Approximate values from a learned model (not calculations).

crystal & space group & system & functional & remark & result \\
\hline
BaAgSb & P6₃/mmc & O_{Sb} & ML-r2SCAN+rVV10 with HSE06 band edges & further charges may be stable & trap level E_t − E_v (+/0) 0.06 eV \\
La3Rh2Ga9 & Immm & (121) surface & an ML model of the study of adsorption in HSE06+D4 (starting from r2SCAN's structures) & - & adsorption energy ΔE_F calculated with HSE06+D4 -1.94 eV \\